crystal, space group, theory, result
Li₃MgB₆C₆, P-31m, ML-r2SCAN, mean atomic volume 8.73 Å^3/atom
MgScSbO, P63/mmc, ML-r2SCAN, net magnetization 0.000 μB/atom
V₂CrIr₂CuBe₂, P-4m2, ML-r2SCAN, stiffness coefficient c13 166 GPa
Mo₃Co, Pm-3n, ML-r2SCAN, imaginary part of the dielectric constant due to interband transitions at 2 eV 38.5